Rough figures, taken from calculations and perturbed at random

Crystal  Symmetry  System  Functional  Remark  Transition level above valence band (-1/-2) [eV]
monoclinic HfO2  P21/c  Lu on Hf's site next to interstitial F  approximate HSE06  the host may rearrange around Lu_Hf–F_i(-1); Lu_Hf–F_i can rearrange into a lower defect  1.79